Predictions of a model fitted to DFT for materials that may not exist (not calculations).

Calculations on melt-quenched amorphous GaGeSiSe (atomic ratio Ga:Ge:Si:Se = 3:20:8:69) with ML-r2SCAN+D3 (remark: a learned potential made the glass) yield an energy of formation of -0.23 eV/atom. Calculations on melt-quenched amorphous Si21.6Sr15.8Ti1.2O61.4 with ML-DFT-r2SCAN (remark: a learned potential made the glass) yield an energy of formation of -3.12 eV/atom. With ML-DFT-r2SCAN, we obtain for melt-quenched amorphous Al27Si6.9Y4.6O61.4 (remark: a learned potential made the glass) an energy of formation of -3.17 eV/atom. With ML-r2SCAN+D3, we obtain for melt-quenched amorphous GaSiS (atomic ratio Ga:Si:S = 42:13:45) (remark: a learned potential made the glass) an energy of formation of -0.51 eV/atom. With ML-r2SCAN+D3, we obtain for amorphous Ge26Sb15S59 (remark: a learned potential made the glass) an energy of formation of -0.23 eV/atom. Calculations on melt-quenched amorphous Si13.5Sc12.1Al7.3Ti3.7O63.4 with ML-DFT-r2SCAN (remark: a learned potential made the glass) yield an energy of formation of -3.21 eV/atom. With ML-r2SCAN+D3, we obtain for melt-quenched amorphous SbSeS (atomic ratio Sb:Se:S = 53:3:44) (remark: a learned potential made the glass) an energy of formation of -0.12 eV/atom. With ML-DFT-r2SCAN, we obtain for amorphous Al61Sb23La16 oxide (remark: a learned potential made the glass) an energy of formation of -2.90 eV/atom.